A fitted model's guesses for real and hypothetical materials (not calculations).

Cs3K3ReI5Br5 [P21/m] was studied in ML-r2SCAN+rVV10, where its hole mass parallel to the c-axis equals 3.4 m_0.

CeNi4O8Ti [F-43m, #216] was studied in ML-r2SCAN+U and HSE06, where its maximum shear piezoelectric response d_shear equals 2.29 pC/N.

Within ML-DFT (r2SCAN), Ag2Hf4SnZn [R-3m, #166] is found to have a C11 of 186 GPa.

BaAgPoF [P4/nmm] was studied in ML-r2SCAN shifted to the HSE06 gap with spin–orbit coupling, where its n(E ⊥ c) at 589 nm equals 3.06.

Al6Ga3In2N17Ra9 [P-4m2, #115] was studied in ML-DFT (r2SCAN), where its estimated Eg^dir equals 1.58 eV.

Within ML-DFT (r2SCAN), CGeO7Sc2 [P1, #1] is found to have a highest LO frequency of the IR-active modes of 1522 cm^-1.

Li4O5Os [P2_1/m, #11] was studied in ML-DFT (r2SCAN), where its Poisson coefficient equals 0.232.

Within ML-DFT (r2SCAN), HfN8Sc8Ti3 [P2_1/m, #11] is found to have an imaginary part of the dielectric constant due to interband transitions at 1.5 eV of 15.6.

Within ML-DFT (r2SCAN), As2Bi2Ge3Ni12Sc6 [P6_3mc, #186] is found to have a C12 of 95 GPa.

Within ML-DFT (r2SCAN), La2NiRu2 [Fmm2, #42] is found to have a reflectance at 650 nm of 58.8 %.

GaMg2S2Zr [Cc, #9] was studied in ML-DFT (r2SCAN), where its estimated energy gap including spin-orbit interaction equals 0.00 eV.

Within ML-r2SCAN+rVV10 shifted to the HSE06 gap, Br6SnTl2 [I4/m, #87] is found to have a RI at 589 nm of 2.28.

DyO6RhSr3 [R-3c, #167] was studied in ML-r2SCAN shifted to the HSE06 gap, where its Abbe value equals 29.2.

Within ML-r2SCAN+rVV10, Pm-3m Ba3SnO(100) on F-43m BeSe(100) is found to have a minimum distance across the interface d_min of 2.40 Å.

Ni2Si(100) [Pnma] on top of Ga4GeO8(001) [C2/m], coincidence cell 2 was studied in ML-r2SCAN+rVV10, where its minimum distance across the interface d_min equals 1.77 Å.

Ca2CuIrC2 [Pmmm] was studied in ML-DFT (r2SCAN) (remark: probably metallic, and in good metals electrons carry most of the heat), where its minimum lattice thermal conductivity κ_min equals 0.91 W/(m K).

Within ML-DFT (r2SCAN), MoN5Zr3 [Pmc2_1, #26] is found to have an imaginary part of the dielectric constant due to interband transitions at 3 eV of 8.5.

Within ML-r2SCAN+rVV10 shifted to the HSE06 gap, RbGaP2S7 [C2] is found to have a birefringence at 589 nm of 0.174.

Within ML-r2SCAN+U, As2NiO8V [P2_1/m, #11] is found to have a C33 of 158 GPa.

Cr4Si7Zr4 [I4/mmm, #139] was studied in ML-DFT (r2SCAN), where its zero-point vibrational energy (ZPVE) equals 47.1 meV/atom.

Within ML-r2SCAN+rVV10, a neutral Se vacancy in As2Se3 [P21/m] (Se-rich) is found to have a total moment difference (final − initial) of -0.01 μ_B.

Within ML-r2SCANh, CuZr2O5 [Cmcm] is found to have a largest local moment of 0.69 μ_B.

Within ML-DFT (r2SCAN), Ti8Al4B3Ba [P-3m1] is found to have an imaginary part of the dielectric constant due to interband transitions at 3 eV of 14.1.

amorphous Zn54In30K16 oxide was studied in ML-r2SCAN with HSE06's shift (remark: a learned potential made the glass; this method failed a lab check), where its refractive index at a wavelength of 633 nm equals 2.074.